Estimated by a model fitted to DFT

We ran estimated HSE06 on Be$_{\mathrm{Hf}}$–V$_{\mathrm{O}}$ in polar orthorhombic hafnium(IV) oxide (#29) (remark: shallow levels aren't counted) and found that its (2-/4-) CTL above the VBM is 5.72 eV.